Within ML-r²SCAN+rVV10, rhombohedral Ag3Bi3MnSe8 (R-3m) is found to have an incompressibility of 59 GPa.
trigonal Sc2NbWC3H (P3m1) was studied in ML-r²SCAN, where its incompressibility equals 216 GPa.
Within ML-r²SCAN+rVV10, monoclinic Ni2CdSnTe2S2 (C2) is found to have an incompressibility of 59 GPa.
orthorhombic Sc5CuGa2 (Pbam) was studied in ML-r²SCAN, where its incompressibility equals 77 GPa.